{"compound": "trigonal Li2CeP2(0001) deposited on orthorhombic GdScO3(110)", "method": "ML-r2SCAN+rVV10", "remark": "this method failed a lab check", "ideal work of separation (W_sep) [J m-2]": 1.24}
{"compound": "BiCoMn2O6", "space_group": "P21/c", "method": "ML-r2SCAN+U", "mh* [m₀]": 2.22}
{"compound": "melt-quenched amorphous La2O3/B2O3-doped SiO2 (10.7 mol% La2O3 and 8.3 mol% B2O3)", "method": "ML-r2SCAN meta-GGA", "remark": "a learned potential made the glass", "low-frequency dielectric constant": 6.76}
{"compound": "rhombohedral YOF(01-12)/hexagonal MoSe2(0001) junction", "method": "ML-r2SCAN+rVV10 with HSE06 band edges", "valence band lineup (YOF measured from MoSe2) [eV]": -2.34}
{"compound": "amorphous Mo44Ta34B22 oxide", "method": "ML-r2SCAN with HSE06's shift", "remark": "a learned potential made the glass; this method failed a lab check", "estimated optical band gap (Tauc) [eV]": 4.11}
{"compound": "O in the Ag matrix (T = 550 K)", "method": "ML-r2SCAN meta-GGA", "ΔG_seg (bulk → GB) [eV]": -0.37}
{"compound": "Ba9Sc6IrO4", "space_group": "P1", "method": "ML-DFT (PBEsol)", "ρ(300 K) [micro-ohm cm]": 124}
{"compound": "CaYAgTe2S", "space_group": "No. 63", "method": "ML-r2SCAN+rVV10", "me* [m₀]": 0.59}
{"compound": "Sr3P2O2Se6", "space_group": "No. 12", "method": "ML-HSE06 hybrid DFT", "E_f [eV atom⁻¹]": -1.58}
{"compound": "melt-quenched amorphous Se50Si32Ge18", "method": "ML-r2SCAN+rVV10", "remark": "a learned potential made the glass", "per-atom formation energy [eV atom⁻¹]": -0.20}
{"compound": "melt-quenched amorphous Si0.75Ga0.25O1.25N0.42", "method": "ML-r2SCAN+rVV10", "remark": "a learned potential made the glass", "per-atom formation energy [eV atom⁻¹]": -2.22}
{"compound": "Al0.375Ga0.625As0.625P0.375/In0.4375Al0.375Ga0.1875As heterojunction (substrate: Ge0.875Sn0.125(110))", "method": "ML-HSE06 with spin–orbit coupling", "remark": "this method failed a lab check", "valence band lineup (Al0.375Ga0.625As0.625P0.375 measured from In0.4375Al0.375Ga0.1875As) [eV]": -0.12}